# Neural-network predictions (not calculations)

We ran ML-r²SCAN+U on La8Cu7O19 [P-1] (at 300 K) and found that its upper cut-off frequency enclosing 50% of the integrated spectral thermal conductivity κ(ω) is 50.8 cm⁻¹. When Rb5AuI4 [I4/mmm] is calculated with ML-r²SCAN, the bandgap (r2SCAN, SOC not included) is 3.36 eV. When LaPtIr11 [C2/m] is calculated with ML-r²SCAN, the formation enthalpy with spin-orbit coupling is -0.18 eV atom⁻¹. We ran ML-r²SCAN+U shifted to the HSE06 gap on VAsF5 [P42/nnm] and found that its n at 589 nm is 1.64. When CaGa4O8 [C2/m] is calculated with ML-r²SCAN+U shifted to the HSE06 gap, the n at 589 nm is 1.78. We ran ML-HSE on La2O2(CN2) [P-3m1] and found that its estimated smallest valence-to-conduction band separation at the same k-point is 5.17 eV. When Zn4Te3S [Pmm2] is calculated with ML-r²SCAN and r²SCAN+rVV10, the ε_0 − ε_∞ is 2.91. When BaSeAs2 [P-62m] is calculated with ML-r²SCAN+rVV10 shifted to the HSE06 gap, the photon energy at which the direct absorption coefficient reaches 1 μm⁻¹ is 1.52 eV. When Ca4As2O [I-42d] is calculated with ML-r²SCAN, the R (below E_g) is 0.204. When Sr4MnRuO8 [Cmmm] is calculated with ML-r²SCAN+U, the stiffness matrix element C12 is 74 GPa. We ran ML-r²SCAN on Ca2ZnCuO4 [I-42d] and found that its widest phononic band gap is 6 cm⁻¹. We ran ML-r²SCAN+rVV10 on GaScSb [P63/mmc] and found that its E_coh is 3.95 eV atom⁻¹.